# Values estimated by a neural network for known or invented materials (not simulated directly)

Compound & Space group & System & Functional & Remark & Result \\
\hline
amorphous Ni89Y11 oxynitride with 36% N & - & - & ML-r²SCAN+rVV10 & a learned potential made the glass & mass per unit volume 5.82 g/cm³ \\
glassy Nb₀.₆₈Si₀.₂La₀.₁₂O₂.₂₈ & - & - & ML-r²SCAN+rVV10 & a learned potential made the glass & formation energy -2.98 eV atom⁻¹ \\
amorphous ZrO₂ with a crystalline Fe₃WC₄ overlayer, with 7 interfacial O atoms per nm² & - & - & ML-r²SCAN & a learned potential made the glass; this method failed a lab check & Φm,eff 4.42 eV \\
CdCu₂SiTe₄ & I4̄2m & temperature: 300 & ML-r²SCAN & - & isotropic average of the lattice thermal conductivity tensor at room temperature without isotopic disorder (phonon Boltzmann equation, r2SCAN meta-GGA) 5.0 W m⁻¹ K⁻¹ \\
glassy Bi₀.₆₉Si₀.₁₇La₀.₁₄O₁.₅₉ & - & - & ML-r²SCAN with HSE06's shift & a learned potential made the glass; this method failed a lab check & estimated Tauc band gap 3.37 eV \\
AlCdAsSe & R3m & Fe substitutional on Al & ML-HSE & further charges may be stable & (0/1−) charge transition level above the VBM 0.97 eV \\
barium aluminum niobate & P6₃/mmc & (112̄0) surface, from the bulk band edges & ML-r²SCAN & - & ionization energy 6.21 eV \\
zinc tellurite & R3̄ & - & ML-r²SCAN+rVV10 & - & average electron effective mass 1.44 mₑ \\